# Surrogate-model predictions for real and hypothetical materials (not calculations)

We ran ML-r2SCAN on the (100) surface of LiAlS2 (space group Pnma) and found that its valence band maximum below the vacuum level is 6.3 eV.
When GeInO(PO4) (space group P2/c) is calculated with ML-r2SCAN+U, the hole mass is 2.9 m_e.
When Fe<sub>3</sub>Ni<sub>4</sub>Pd (space group I4/mmm) is calculated with ML-r2SCAN, the plasma energy ħω_p is 6.1 eV.
We ran ML-r2SCAN on La<sub>10</sub>U<sub>50</sub>Mo<sub>3</sub>Pt<sub>2</sub> (space group Pbam) and found that its predicted bandgap energy is 0.0 eV.
We ran an ML model of a dielectric-dependent hybrid with spin–orbit coupling on K0.5Na0.5TaO3/SrSn0.75Ti0.25O3 on AgNbO3(001) (remark: this method failed a lab check) and found that its valence band step from SrSn<sub>0.75</sub>Ti<sub>0.25</sub>O<sub>3</sub> to K<sub>0.5</sub>Na<sub>0.5</sub>TaO<sub>3</sub> is 0.2 eV.
We ran ML-r2SCAN on amorphous Nb<sub>56</sub>Y<sub>28</sub>La<sub>16</sub> (remark: a learned potential made the glass) and found that its formation energy is 0.2 eV per atom.
When monolayer ZrNCl on ZrSiSe is calculated with ML-r2SCAN+rVV10, the unrelaxed work of adhesion is 0.2 J/m2.
When K<sub>2</sub>Al<sub>2</sub>H<sub>2</sub>O<sub>3</sub> (space group C2/m) is calculated with ML-r2SCAN, the electronic dielectric constant is 2.5.
When the Y<sub>2</sub>CdNiO<sub>6</sub>(01-12) surface (space group R-3) (from the bulk band edges) is calculated with ML-r2SCAN+U, the valence band maximum below the vacuum level is 5.5 eV.
We ran ML-r2SCAN on a neutral missing strontium atom in SrCu<sub>2</sub>Al<sub>3</sub> (space group Cmcm) (under strontium-rich conditions) and found that its defect formation energy is 2.5 eV.
We ran ML-r2SCAN on Ti<sub>12</sub>V<sub>2</sub>Zn<sub>2</sub>Cu<sub>2</sub>C<sub>9</sub> (space group P3m1) (remark: without LO-TO splitting) and found that its highest phonon wavenumber at q = 0 (without LO–TO splitting) is 689 1/cm.
We ran ML-HSE06 with spin–orbit coupling on InAs0.875Sb0.125/InAs0.125P0.75Sb0.125 on InAs(110) (remark: this method failed a lab check) and found that its valence band step from InAs<sub>0.125</sub>P<sub>0.75</sub>Sb<sub>0.125</sub> to InAs<sub>0.875</sub>Sb<sub>0.125</sub> is 0.2 eV.